Surrogate-model predictions

estimated DFT-HSE06 predicts that W on In's site next to interstitial vanadium (V, which isn't a vacancy) in InGaZnO4 (P2/m) (an ordered alloy) (remark: shallow levels aren't counted) has a transition level ε(+5/+4) measured from the VBM of 1.46 eV.
ML-HSE06 predicts that the Ca_Zn-V_Zn pair in wurtzite ZnO (P63mc) (remark: shallow levels aren't counted) has a transition level above valence band (0/-1) of 0.8 eV.
ML-estimated HSE06 predicts that In on Si's site next to Pd on Si's site in diamond cubic Si (remark: shallow levels aren't counted) has a 0/-1 ionization level above the VBM of 0.76 eV.
estimated HSE06 predicts that a single N interstitial in the first coordination shell of the Mg-on-Ge substitution in alpha-quartz GeO2 (remark: shallow levels aren't counted) has a E(+1/0) − E_VBM of 2.09 eV.